Values estimated by a neural network for materials that may not exist

ML-r²SCAN run on monoclinic thallium zinc oxide (Tl2ZnO2) (C2/c) finished: hole effective mass mp* = 1.2 m_0
ML-r²SCAN+rVV10 run on CsCa2Cl5 (P-1) finished: hole effective mass mp* = 6 m_0
ML-r²SCAN run on monoclinic PbGa8O12F4 (C2/m) finished: hole effective mass mp* = 4 m_0
ML-r²SCAN+U run on monoclinic Co(VO)2(SeO4)2 (P21/c) finished: hole effective mass mp* = 10 m_0
ML-r²SCAN+rVV10 run on orthorhombic C7H6NaNO2 (Pna21) finished: hole effective mass mp* = 8 m_0
ML-r²SCAN run on orthorhombic Ho2C2O7 (Pnma) finished: hole effective mass mp* = 3 m_0
ML-r²SCAN run on orthorhombic radium calcium tin oxide (RaCaSn4O10) (Pnma) finished: hole effective mass mp* = 4 m_0
ML-r²SCAN run on rhombohedral calcium cerium plutonium nitride (Ca4Ce3PuN8) (R-3m) finished: hole effective mass mp* = 2.0 m_0
ML-r²SCAN+rVV10 run on orthorhombic RhAsSe (Pbca) finished: hole effective mass mp* = 0.5 m_0
ML-r²SCAN run on tetragonal calcium samarium platinum oxide (CaSm2PtO5) (P4/mbm) finished: hole effective mass mp* = 2.2 m_0
ML-r²SCAN run on orthorhombic ytterbium orthovanadate (Fddd) finished: hole effective mass mp* = 8 m_0
ML-r²SCAN+rVV10 run on C6H17Na2N3O5S2 (P21) finished: hole effective mass mp* = 11 m_0
ML-r²SCAN+rVV10 run on trigonal KLi2Sc3Cd18Te24 (P-3m1) finished: hole effective mass mp* = 0.7 m_0
ML-r²SCAN+rVV10 run on orthorhombic C4H12As14O2 (Amm2) finished: hole effective mass mp* = 1.4 m_0
ML-r²SCAN run on cubic rubidium calcium mercury hydride (Rb2CaHgH6) (Fm-3m) finished: hole effective mass mp* = 0.7 m_0
ML-r²SCAN run on Rb5KF6 (C2/m) finished: hole effective mass mp* = 7 m_0
ML-r²SCAN run on monoclinic lead indium sulfide (Pb3In2S6) (C2/m) finished: hole effective mass mp* = 0.5 m_0
ML-r²SCAN run on tetragonal Pt4SeS3 (I-42m) finished: hole effective mass mp* = 1.0 m_0
ML-r²SCAN+rVV10, without spin-orbit coupling, averaged at 300 K, over all directions run on GaAlSe3 (Pnma) finished: ⟨mh*⟩ = 1.3 m_0
ML-r²SCAN run on Li8TaNb7O24 (R3) finished: hole effective mass mp* = 5 m_0
ML-r²SCAN+rVV10, averaged at 300 K run on rhombohedral mercury aluminum fluoride (Hg3AlF6) (R-3m) finished: ⟨mh*⟩ = 1.5 m_0
ML-r²SCAN run on monoclinic Cs2WO3S (C2/m) finished: hole effective mass mp* = 6 m_0
ML-r²SCAN+U run on monoclinic N2ZnVS6 (Cm) finished: hole effective mass mp* = 2.5 m_0
ML-r²SCAN+rVV10 run on monoclinic CsRbPu2MnPbSe6 (P21/m) finished: hole effective mass mp* = 2.6 m_0